Values estimated by a neural network for real and hypothetical materials

When AuCd2Cs2NaO2S2 [Pcca, orthorhombic] is calculated with ML-r2SCAN+rVV10 shifted to the HSE06 gap, the νd is 15.6.

When ZnVAsO6 [P-31c] is calculated with ML-r2SCAN shifted to the HSE06 gap, the νd is 9.3.

When cubic Al2O6Sr3 is calculated with ML-r2SCAN shifted to the HSE06 gap, the νd is 49.1.

When BaSr3CdHg3S8 [R-3m] is calculated with ML-r2SCAN+rVV10 shifted to the HSE06 gap, the νd is 11.8.

When O2SrZn [Pna2_1, orthorhombic] is calculated with ML-r2SCAN shifted to the HSE06 gap, the νd is 25.1.

When Al8GeO14 [Pmc2_1, orthorhombic] is calculated with ML-r2SCAN shifted to the HSE06 gap, the νd is 68.

When Ca2CuO7Si2 [C2/c, monoclinic] is calculated with ML-r2SCAN shifted to the HSE06 gap, the νd is 47.3.

When Ba3Cu4O10Re [C2/m, monoclinic] is calculated with ML-r2SCAN shifted to the HSE06 gap, the νd is 7.4.